Rough figures, taken from calculations and perturbed at random

The 0 state of Zn interstitial in Al2O3 (θ-phase) was studied in approximate HSE06, where its migration barrier (along [0 1 0]) equals 0.91 eV.

Al on Ga's site next to S on N's site in wurtzite GaN in P63mc was studied in approximate HSE06, where its binding energy in the neutral charge state equals -0.67 eV.